ML-r2SCAN gives amorphous B2O3–GeO2–SiO2 (42.9 mol% B2O3, 30 mol% GeO2, 27.1 mol% SiO2) (remark: a learned potential made the glass) a DC dielectric constant of 4.0.
ML-r²SCAN+rVV10 with HSE06 band edges gives the CoAl (110)/Cu2MgSiSe4 (010) contact (remark: this method failed a lab check) a Schottky barrier Φn of 1.0 eV.